Ba₃OsO₅ [P4/ncc, No. 130], calculated at 300 K
functional: ML-r2SCAN meta-GGA
percent 4-phonon contribution to τ⁻¹ of heat-carrying phonons: 10.4

CaSiO3 [C2/c], at 300 K
functional: ML-r2SCAN meta-GGA
percent 4-phonon contribution to τ⁻¹ of heat-carrying phonons: 14.8

YAuGeS₃ [Cmcm, No. 63], calculated at 300 K
functional: ML-r2SCAN+rVV10
percent 4-phonon contribution to τ⁻¹ of heat-carrying phonons: 18.4

Ca₃PtO₅ [P4/ncc, No. 130], calculated at 300 K
functional: ML-r2SCAN meta-GGA
percent 4-phonon contribution to τ⁻¹ of heat-carrying phonons: 6.5